Machine-learning estimates for materials that may not exist:

With ML-r²SCAN+rVV10, we obtain for amorphous Zn50Ge31W10Al9 oxide (remark: a learned potential made the glass) an energy of formation from the elements of -1.89 eV/atom.
Calculations on amorphous Nb48Pt40Y12 oxide with ML-r²SCAN+rVV10 (remark: a learned potential made the glass) yield an energy of formation from the elements of -2.46 eV/atom.
With ML-r²SCAN+rVV10, we obtain for amorphous titanium silicon oxynitride (Si/(Ti+Si) = 0.12, N/(N+O) = 0.05) (remark: a learned potential made the glass) an energy of formation from the elements of -3.15 eV/atom.
Calculations on amorphous Te53Si47 oxide with ML-r²SCAN+rVV10 (remark: a learned potential made the glass) yield an energy of formation from the elements of -1.93 eV/atom.
With ML-r²SCAN+rVV10, we obtain for a-Si0.43Ca0.42Al0.15O1.5 (remark: a learned potential made the glass) an energy of formation from the elements of -3.23 eV/atom.
Calculations on W0.5Ni0.35Ir0.15 metallic glass with ML-r2SCAN (remark: a learned potential made the glass) yield an energy of formation from the elements of 0.16 eV/atom.
Calculations on a-Hf0.44Si0.32La0.24O1.88 with ML-r²SCAN+rVV10 (remark: a learned potential made the glass) yield an energy of formation from the elements of -3.51 eV/atom.
Calculations on a-Ge0.1Si0.18As0.23Se0.49 with ML-r²SCAN+rVV10 (remark: a learned potential made the glass) yield an energy of formation from the elements of -0.20 eV/atom.
With ML-r²SCAN+rVV10, we obtain for a-Si0.51O0.05H0.44 (2.537 g/cc) (remark: a learned potential made the glass) an energy of formation from the elements of 0.04 eV/atom.
With ML-r²SCAN+rVV10, we obtain for a-Ga0.25Te0.09Se0.6S0.06 (remark: a learned potential made the glass) an energy of formation from the elements of -0.34 eV/atom.
With ML-r²SCAN+rVV10, we obtain for a-W0.66Al0.34O2.49 (remark: a learned potential made the glass) an energy of formation from the elements of -2.47 eV/atom.
Calculations on a-Bi0.31Te0.28Se0.41 with ML-r²SCAN+rVV10 (remark: a learned potential made the glass) yield an energy of formation from the elements of -0.18 eV/atom.
With ML-r²SCAN+rVV10, we obtain for a-Ge0.21P0.14Te0.35Se0.3 (remark: a learned potential made the glass) an energy of formation from the elements of -0.01 eV/atom.
With ML-r2SCAN, we obtain for Hf0.69Al0.09Si0.22 metallic glass (remark: a learned potential made the glass) an energy of formation from the elements of -0.35 eV/atom.
With ML-r²SCAN+rVV10, we obtain for a-Ge0.25As0.61Se0.14 (remark: a learned potential made the glass) an energy of formation from the elements of 0.05 eV/atom.
With ML-r²SCAN+rVV10, we obtain for a-Ge0.14Sb0.3Te0.56 (remark: a learned potential made the glass) an energy of formation from the elements of 0.03 eV/atom.